All results below come from a machine-learned surrogate that estimates what the named method would give; none is a calculation or measurement. Some random noise has been added.

At the surrogate r²SCAN level, the interface segregation energy for one cobalt atom in an interstitial position where Bi meets Si(100) (remark: an idealized interface) is about -1.25 eV.
Surrogate HSE06 | substitutional Te paired with an interstitial F atom in Si-I | binding energy (positive if they attract) (between neutral defects) | 1.72 eV
For a system consisting of the AgMg(110)/GaN(10-10) stack with 8.1e14 sulfur atoms per square centimetre between the layers (remark: this method failed its lab check), the surrogate r²SCAN+rVV10 relaxed work of separation is 1.0 J/m2.
Modelling an interstitial manganese atom at the boundary between Si(100) and a film of a-Sc0.9Hf0.1O1.55 (remark: an idealized interface; a learned potential made the glass) with surrogate r²SCAN, one finds that the segregation energy (energy change on moving the dopant from inside the semiconductor to its most stable interface site) is about -0.35 eV.
For the boron–bismuth complex (B_i–Bi_Si) in zinc blende SiGe (F-43m, ordered alloy structure), surrogate HSE06 gives the E_bind for neutral pair from neutral constituents (positive if bound) as 0.8 eV.
System: Te on Ge's site next to interstitial Hf in diamond-cubic Ge (Fd-3m); functional: surrogate HSE06; pairing energy (energy cost of separating the pair) for neutral pair from neutral constituents: about 0.9 eV.
For reference, the surrogate HSE06 binding energy of the complex (neutral defects, > 0 is attractive) for bismuth replacing indium adjacent to bismuth replacing indium in zinc-blende InP (F-43m) is 0.8 eV.
Method: surrogate r²SCAN; property: work of adhesion (energy per area to part the interface into relaxed surfaces, leaving the impurity where the energy is lower); structure: a layer of Mg(0001) on a substrate of MgO(001) with an amount of oxygen equivalent to 1 ML sandwiched between them (remark: not checked against measurements); value: 1.6 J/m2.
